Surrogate-model predictions

| formula | symmetry | system | theory | migration barrier [eV] |
|---|---|---|---|---|
| SnO2 (tin oxide) | P42/mnm | Te_i diffusion, rutile, charge state +2 | ML-predicted DFT-r2SCAN | 1.04 |
| WSe2 (tungsten selenide) | P63/mmc | Ca_i diffusion, bulk 2H, charge state +2 | estimated DFT-r2SCAN | 1.5 |
| SiO2 | P3221 | As migration by the vacancy mechanism, α-quartz, on O's site, paired with a vacancy of O, charge -1 | ML-DFT-r2SCAN | 4.6 |
| ZnTe (zinc telluride) | F-43m | Al_i diffusion, zinc-blende, charge state +3 | ML-DFT-HSE06 | 1.09 |
| GaP (gallium phosphide) | F-43m | Ni_i diffusion, zinc-blende, charge state +1 | ML-predicted DFT-HSE06 | 0.37 |
| CdTe | F-43m | Ta migration by the vacancy mechanism, zinc-blende, on Cd's site, paired with a vacancy of Cd, charge -1 | surrogate DFT-HSE06 | 1.52 |
| HfO2 (hafnium oxide) | Pca21 | vacancy-mediated Te diffusion on the O sublattice, polar orthorhombic, charge state +2 | ML-DFT-r2SCAN | 2.43 |
| MgO | Fm-3m | I migration by the vacancy mechanism, rock-salt, on O's site, paired with a vacancy of O, charge +1 | ML-predicted DFT-HSE06 | 4.74 |